Estimates from a network trained on simulations for real and hypothetical materials.

[ML-r2SCAN] Ca2NBr (R-3m), at 300 K: median group speed of heat-conducting phonon modes = 2.86 km s⁻¹
[ML-r2SCAN+U] Co₃AlO₆ (C2/m, no. 12), T = 300 K: median group speed of heat-conducting phonon modes = 4.83 km s⁻¹
[ML-r2SCAN] Y₂VO₈As (I-4m2, no. 119), T = 300 K: median group speed of heat-conducting phonon modes = 3.45 km s⁻¹
[ML-r2SCAN] MgAuO₂ (R-3m, no. 166), T = 300 K: median group speed of heat-conducting phonon modes = 2.97 km s⁻¹
[ML-r2SCAN+rVV10] V₂NbSe₃S₆ (R3, no. 146), T = 300 K: median group speed of heat-conducting phonon modes = 2.51 km s⁻¹
[ML-r2SCAN] Sr5BiAsO10 (Fmm2), at 300 K: median group speed of heat-conducting phonon modes = 2.46 km s⁻¹
[ML-r2SCAN] MoAl₂Ba₃O₉ (P-3m1, no. 164), T = 300 K: median group speed of heat-conducting phonon modes = 3.46 km s⁻¹
[ML-r2SCAN+rVV10] MgAg₂SiTe₄ (I-42m, no. 121), T = 300 K: median group speed of heat-conducting phonon modes = 1.41 km s⁻¹